formula & space group & functional & result \\
\hline
R3c BiAlO3(11-20) on P63/mmc WSe2(0001) & - & ML-r²SCAN+rVV10 & shortest distance across 2.92 Å \\
BaMgF4 & Cmc21 & ML-r²SCAN shifted to the HSE06 gap & refractive index at 589 nm 1.49 \\
ZrCuZnAu & Pmmm & ML-r²SCAN & reflectance (dip in reflectance) 39.1 % \\
tetragonal AlWRh6 & P4/mmm, no. 123 & ML-r²SCAN & daylight through a 10 nm film 7.95 % \\
monoclinic MnGa10Al9 & P21/m, no. 11 & ML-r²SCAN & largest atomic moment 2.97 μB \\
triclinic InGa4W2O12F3 & P1, no. 1 & ML-r²SCAN shifted to the HSE06 gap & refractive index at long wavelengths 1.89 \\
rhombohedral Zr15MnZn3Mo2 & R-3m, no. 166 & ML-r²SCAN & elastic constant (C11) 160 GPa \\
monoclinic Tl25Te4S6I2Br3 & P21/c, no. 14 & ML-r²SCAN+rVV10 & isochoric specific heat at 298 K 0.154 J/(g K) \\
orthorhombic Sc5V3AgRh4 & Pmm2, no. 25 & ML-r²SCAN & lowest plasmon 11.1 eV \\
rhombohedral Ir3Sn6RuTe6 & R-3, no. 148 & ML-r²SCAN & volume 25.0 Å³/atom \\
Y2AuSi2 & Immm & ML-r²SCAN & highest phonon frequency 353 cm-1 \\
hexagonal Zr4Mn3Fe3Ni2 & P63/mmc, no. 194 & ML-r²SCAN & magnetisation 0.720 T \\
orthorhombic Y2Pd3Sn5 & Cmc21, no. 36 & ML-r²SCAN & cohesive energy with spin-orbit coupling 4.28 eV/atom \\
P-3m1 La2O3(01-11) on Immm K2PtS2(011) & - & ML-r²SCAN+rVV10 & shortest distance across 2.55 Å \\
film of Pnma BaCu2S2(001) on Ibam Ba2ZnBi2(110) & - & ML-r²SCAN+rVV10 & interface dipole 2.13 eV \\
tetragonal HfMn3ZnPtAu21 & P4/nmm, no. 129 & ML-r²SCAN & reflectance (650 nm) 65.1 % \\